Approximate values: calculated results with some random noise added.

The short answer is that the approximate r2SCAN top of the highest hop in which the guest moves for vacancy-mediated F diffusion on the O sublattice in TiO2 (No. 136, rutile, q=+3) (remark: The guest and the vacancy have formal charges of one sign, so they may repel, and be kept together only by the definition) is about 1.21 eV.
Entry for a bilayer with arsenene on top of SnS2: approximate r2SCAN+rVV10 with HSE06 band edges electron barrier from the lower sheet into the upper = 1.39 eV.
The approximate PBE0 number for the transition level above valence band (0/-1) of La on Zr's site next to N on O's site in ZrSiO4 (I41/amd) is about 2.37 eV.
The table lists the approximate r2SCAN+rVV10 with HSE06 band edges valence offset (film less substrate) for P3221 SiO2(10-10) on Pna21 CdP2(010) as about -3.36 eV.
Evaluating the partition energy (inside Si0.5Ge0.5 less inside Si) for Se in place of Ge or Si at the interface of Si0.5Ge0.5 on Si(001) (1.69×10¹⁴ per cm²) (remark: the alloy is an ordered stand-in) with approximate HSE06 gives about 0.0 eV.
Here the hole barrier from the lower sheet into the upper for a bilayer with HfNBr on top of phosphorene (remark: this method failed a lab check: barrier for holes) is given by approximate r2SCAN+rVV10 with HSE06 band edges as about 2.16 eV.
